Estimates, from a fitted model

For each compound: ML-estimated mean atomic volume [Å^3]; ML-estimated shear modulus [GPa]; ML-estimated Young's modulus E [GPa]
Sn4SeBr4, 30.9, 10.4, 27
CaDyF6, 13.68, 28.8, 74
Dy0.98Pr0.02NiC2, 12.09, 100, 240
Ti2CuGd2S2O14, 12.60, 41.6, 110
ZnReH5C3SO2 (space group P212121), 12.27, 9.9, 26
Tl2RuO3 (space group R3c), 17.11, 15.9, 43
Mn7P10S18Br8, 23.4, 12.5, 31
AlNi2SiC, 11.28, 72, 190
Tm6N8O49, 15.26, 11.5, 30
Cl7GaLa2Se, 26.9, 14.6, 38
Zr0.7Nb0.3S3, 21.1, 22.7, 56
CaNiF4, 12.37, 39.1, 100
Mn0.3Ni0.7ZrF6, 14.90, 25.4, 53
Sr2CaAg16, 20.7, 23.6, 65
MnH15I6Cl5, 20.9, 4.60, 12
Ba0.94Ni1.06P2S6, 21.7, 17.0, 44